Machine-learning estimates, not calculations

ML-HSE06 predicts that Bi on Si's site next to Zn on C's site in 4H-SiC (space group P63mc) has a binding energy (positive if they attract) (Fermi level at mid-gap) of 1.42 eV.
surrogate HSE06 predicts that Ca on Hf's site next to Fe on Hf's site in monoclinic HfO2 (space group P21/c) has a binding energy (positive if they attract) (Ca_Hf(-2) + Fe_Hf(0) → Ca_Hf–Fe_Hf(-2)) of 0.45 eV.
ML-estimated HSE06 gives Li on Al's site next to interstitial Li in alpha-Al2O3 (space group R-3c) a binding energy (positive if they attract) (Fermi level at mid-gap) of 1.53 eV.
ML-estimated HSE06 predicts that Zn on the Ga site adjacent to Te on the N site in hexagonal GaN has a binding energy (positive if they attract) (Te_N(+1) + Zn_Ga(0) → Te_N–Zn_Ga(+1)) of 1.5 eV.
surrogate HSE06 gives N interstitial migration in GaP (space group F-43m, #216) (zinc-blende, 1- charge state) a migration barrier of 1.62 eV.
ML-estimated HSE06 gives Cl on the O site adjacent to As on the Zr site in monoclinic O2Zr (space group P21/c, #14) (remark: shallow levels aren't counted) a transition level above valence band (-2/-4) of 5.14 eV.
estimated r²SCAN gives the As–vacancy pair moving on the Sn sublattice in O2Sn (space group P42/mnm, #136) (rutile, 3- charge state) a migration barrier of 3 eV.
surrogate HSE06 predicts that H at an interstitial site adjacent to a B substitutional in cubic diamond (C) (remark: shallow levels aren't counted) has a transition level above valence band (0/-1) of 3.82 eV.
ML-HSE06 predicts that F at an interstitial site adjacent to Zn on the Si site in quartz (O2Si) (space group P3221, #154) (remark: shallow levels aren't counted) has a transition level above valence band (+1/0) of 0.68 eV.
ML-HSE06 predicts that Ga on Mg's site next to interstitial vanadium (V, which isn't a vacancy) in MgO (space group Fm-3m) has a binding energy (positive if they attract) (between neutral defects) of 1.78 eV.
surrogate HSE06 gives vanadium at an interstitial site adjacent to As on the N site in wurtzite AlN (remark: shallow levels aren't counted) a transition level above valence band (+3/+2) of 1.71 eV.
ML-HSE06 predicts that Ba on the Ca site adjacent to Ag on the Ca site in fluorite CaF2 has a binding energy (positive if they attract) (between neutral defects) of 0.33 eV.
estimated HSE06 gives Na at an interstitial site adjacent to Ga on the Ti site in anatase O2Ti (space group I41/amd, #141) a binding energy (positive if they attract) (Ga_Ti(0) + Na_i(+1) → Ga_Ti–Na_i(+1)) of 0.21 eV.
ML-estimated r²SCAN predicts that C interstitial migration in Si (space group Fd-3m, #227) (diamond-cubic, 2- charge state) has a migration barrier of 0.68 eV.
ML-HSE06 gives In on Hf's site next to Sr on Hf's site in HfZrO4 (space group Pc) (an ordered alloy) (remark: shallow levels aren't counted) a transition level below conduction band (-1/-3) of 4.05 eV.
surrogate HSE06 predicts that Zr on the Y site adjacent to Sc on the Y site in cubic O3Y2 (space group Ia-3, #206) (remark: shallow levels aren't counted) has a transition level above valence band (0/-1) of 5.33 eV.
surrogate HSE06 gives Cl on O's site next to Mn on In's site in bixbyite In2O3 (space group Ia-3) a binding energy (positive if they attract) (Fermi level at mid-gap) of 0.07 eV.
surrogate r²SCAN gives Te migration by the interstitial mechanism in GaAs (space group F-43m) (zinc-blende, charge +2) a migration barrier of 1.26 eV.
estimated HSE06 predicts that a P vacancy adjacent to Ta on the In site in zinc-blende InP has a binding energy (positive if they attract) (Ta_In(0) + v_P(-1) → Ta_In–v_P(-1)) of 0.91 eV.
estimated HSE06 predicts that Na at an interstitial site adjacent to Be on the Si site in β-N4Si3 has a binding energy (positive if they attract) (Be_Si(-2) + Na_i(+1) → Be_Si–Na_i(-1)) of 1.98 eV.
estimated HSE06 predicts that W on the Ga site adjacent to Ta on the Ga site in β-Ga2O3 has a binding energy (positive if they attract) (Ta_Ga(+1) + W_Ga(0) → Ta_Ga–W_Ga(+1)) of 0.25 eV.
estimated r²SCAN gives Pt interstitial migration in Se2W (space group P63/mmc, #194) (bulk 2H, neutral charge state) a migration barrier of 1.25 eV.
ML-estimated HSE06 gives Be at an interstitial site adjacent to F on the O site in α-quartz GeO2 a binding energy (positive if they attract) (Fermi level at the host's own trapped hole's level) of -1.09 eV.
ML-predicted HSE06 gives Ni at an interstitial site adjacent to an O vacancy in sinoite (N2OSi2) (remark: shallow levels aren't counted) a transition level above valence band (-1/-2) of 5.78 eV.